Properties predicted by machine learning for known or invented materials (not calculations):

ML-r2SCAN meta-GGA run on hexagonal strontium copper silicide (SrCuSi) (P63/mmc), (10-13) slab finished: work function = 3.01 eV
ML-r²SCAN+rVV10 run on rhombohedral magnesium aluminum telluride (Mg2AlTe4) (R-3m), (0001) slab finished: work function = 6.04 eV